Estimates, from a fitted model

Columns: ML-estimated electrical resistivity [μΩ-cm]; ML-estimated linear thermal expansion coefficient [10⁻⁶/K]; ML-estimated total thermal conductivity [W/(cm K)]; ML-estimated mean atomic volume [Å³]; ML-estimated melting point [kelvin]
Hf4Pd2O, 282 8.8 0.0226 16.84 1900
SrSn3, 64 19.5 0.127 28.2 940
Fe6AlSi0.05Ge0.95, 60 12.5 0.171 12.18 1600
VFeCoGe, 245 12.1 0.065 11.98 1500
Cd1.4Ag2.6, 4.20 23.3 1.76 18.01 970
CaCu2As2, 53 17.8 0.152 17.78 1300
rhombohedral Ni3Ge2Se2 [R-3m], 58 15.9 0.142 15.66 960
LuGe3, 35.8 15.0 0.226 19.00 1200
MnFe, 51 12.5 0.282 11.99 1600
Cr3C1.89N0.11, 78 9.2 0.132 8.82 2000
TlAs2Pd4, 68 14.4 0.117 16.91 1000
PtCrO2, 6.7 6.5 1.21 11.09 2000
rhombohedral Pd3Pb2O2 [R-3m], 61 14.4 0.0487 16.83 1100
TiPt4, 27.1 9.4 0.293 14.96 2000
LaSnPd, 99 14.2 0.051 23.9 1600
W1.6Mn14.4SiC4, 233 13.7 0.0450 10.81 1600
SrVSe3, 466 16.7 0.0057 23.5 1300
Ca3PbP, 333 16.7 0.0184 28.5 1500
SrCoSi2, 57 12.5 0.172 18.51 1500
Cd0.05Mn0.95Sb, 110 17.3 0.094 21.8 1200
Pr(Sb3Rh)4, 248 10.8 0.0299 23.7 1300
hexagonal Hf2RhSe [P63/mmc], 145 9.0 0.077 18.68 2000
EuNi2Sb4, 112 14.4 0.081 22.6 1200
GeTaSi, 45.3 9.0 0.223 15.43 2000
TiMnGe, 155 13.3 0.071 14.66 1700
HfTiInN, 48.7 9.0 0.196 15.35 2100
PtFeO2, 9.4 6.4 0.93 11.26 1700
SeNiGe3, 49.9 14.2 0.168 17.84 870
Ba3Li5O, 54 27.9 0.104 32.8 780
Tl0.98In0.02, 18.7 30.7 0.397 28.6 550